Task: estimate the ML-r²SCAN result for TiMn₂NbCo₃ (P-3m1).
Answer: mean imaginary part of the interband dielectric function from 800 to 2500 nm 31.6

Task: estimate the ML-r²SCAN result for LaCuPd₁₃ (P-3).
Answer: mean imaginary part of the interband dielectric function from 800 to 2500 nm 50.8

Task: estimate the ML-r²SCAN result for Ca₂TiFeCoCuB₁₂ (I4/mmm).
Answer: mean imaginary part of the interband dielectric function from 800 to 2500 nm 25.8

Task: estimate the ML-r²SCAN result for VRh₂Ir₈ (I4mm).
Answer: mean imaginary part of the interband dielectric function from 800 to 2500 nm 97.9

Task: estimate the ML-r²SCAN result for Pd3Al (I4/mcm).
Answer: mean imaginary part of the interband dielectric function from 800 to 2500 nm 33.7

Task: estimate the ML-r²SCAN result for SnScPt2P2 (P-3m1).
Answer: mean imaginary part of the interband dielectric function from 800 to 2500 nm 27.8

Q: What does ML-r²SCAN give for YNi₂Si₃ (I4/mmm)?
A: The mean imaginary part of the interband dielectric function from 800 to 2500 nm is 28.9.

Task: estimate the ML-r2SCAN+rVV10 result for Bi4Te2S3 (Cmce).
Answer: mean imaginary part of the interband dielectric function from 800 to 2500 nm 14.7

Q: What does ML-r²SCAN give for HfZr₂AlC (P4/mmm)?
A: The mean imaginary part of the interband dielectric function from 800 to 2500 nm is 13.6.

Q: What does ML-r²SCAN give for La₃NbPt₃ (Imm2)?
A: The mean imaginary part of the interband dielectric function from 800 to 2500 nm is 37.0.

Task: estimate the ML-r²SCAN result for RuWO6 (P-1).
Answer: mean imaginary part of the interband dielectric function from 800 to 2500 nm 11.1

Task: estimate the ML-r²SCAN result for Pd3AgB (Pm-3m).
Answer: mean imaginary part of the interband dielectric function from 800 to 2500 nm 41.1

Task: estimate the ML-r²SCAN result for FeCo4As5 (Cmmm).
Answer: mean imaginary part of the interband dielectric function from 800 to 2500 nm 29.6

Q: What does ML-r²SCAN give for Ag₃ZrF₈ (Pm-3m)?
A: The mean imaginary part of the interband dielectric function from 800 to 2500 nm is 0.1.

Q: What does ML-r²SCAN give for Sc₂Ni₉Ga (P4/mmm)?
A: The mean imaginary part of the interband dielectric function from 800 to 2500 nm is 42.5.

Task: estimate the ML-r²SCAN result for Ba₄Sc₂Sn₆BiPd₁₀ (P-4m2).
Answer: mean imaginary part of the interband dielectric function from 800 to 2500 nm 31.2

Task: estimate the ML-r²SCAN result for Ca3Ni6RuB2 (R-3m).
Answer: mean imaginary part of the interband dielectric function from 800 to 2500 nm 43.8

Task: estimate the ML-r2SCAN+rVV10 result for ordered LaSe₀.₈S₀.₂ (P6₃/mmc).
Answer: mean imaginary part of the interband dielectric function from 800 to 2500 nm 19.9

Q: What does ML-r2SCAN+rVV10 give for La₄CSb₂ (I4/mmm)?
A: The mean imaginary part of the interband dielectric function from 800 to 2500 nm is 13.7.

Q: What does ML-r²SCAN give for MoNi₂Rh (Pnma)?
A: The mean imaginary part of the interband dielectric function from 800 to 2500 nm is 57.4.

Task: estimate the ML-r²SCAN result for CoPd₆Cu (P4/mmm).
Answer: mean imaginary part of the interband dielectric function from 800 to 2500 nm 47.3

Task: estimate the ML-r²SCAN result for Ba8FeAu4 (R-3m).
Answer: mean imaginary part of the interband dielectric function from 800 to 2500 nm 27.2

Task: estimate the ML-r²SCAN result for Ru₂TaIn (I4/mmm).
Answer: mean imaginary part of the interband dielectric function from 800 to 2500 nm 13.9

Task: estimate the ML-r2SCAN+rVV10 result for SrAg₂AsTe₄ (I222).
Answer: mean imaginary part of the interband dielectric function from 800 to 2500 nm 8.3

Q: What does ML-r²SCAN give for Hf3Rh2Co3 (P-62m)?
A: The mean imaginary part of the interband dielectric function from 800 to 2500 nm is 45.3.

Q: What does ML-r²SCAN give for LaHfFe₂ (Pmm2)?
A: The mean imaginary part of the interband dielectric function from 800 to 2500 nm is 40.3.

Task: estimate the ML-r²SCAN result for ScZn₈ (R3m).
Answer: mean imaginary part of the interband dielectric function from 800 to 2500 nm 57.1

Task: estimate the ML-r²SCAN result for Si₂Cu (I4/mmm).
Answer: mean imaginary part of the interband dielectric function from 800 to 2500 nm 19.6

Q: What does ML-r²SCAN give for ZrTi4Hf5 (P4/mmm)?
A: The mean imaginary part of the interband dielectric function from 800 to 2500 nm is 42.9.

Q: What does ML-r²SCAN give for Sc₄Ti₂Sn₃C₃ (C2/c)?
A: The mean imaginary part of the interband dielectric function from 800 to 2500 nm is 24.3.

Task: estimate the ML-r2SCAN+rVV10 result for HfAsTe (Pmmn).
Answer: mean imaginary part of the interband dielectric function from 800 to 2500 nm 11.0

Task: estimate the ML-r²SCAN result for CoNi (I4₁/amd).
Answer: mean imaginary part of the interband dielectric function from 800 to 2500 nm 36.6